Estimated by a model fitted to DFT

Within ML-estimated r²SCAN+rVV10, ScPtSb(100) on a SiC(100) (F-43m) substrate is found to have a work of separation of 3.65 J/m².

Im-3m Ta(110) on Pnna BiTaO4(010) was studied in ML-estimated r²SCAN+rVV10 (remark: this method failed a lab check: work of separation), where its work of separation equals 1.79 J/m².

Within ML-estimated r²SCAN+rVV10, F-43m GaP(110) on P21/c Ca3WO6(010) is found to have a work of separation of 1.38 J/m².

Within ML-estimated r²SCAN+rVV10, SrCO3(001) on a Sc2O2S(0001) substrate is found to have a work of separation of 0.54 J/m².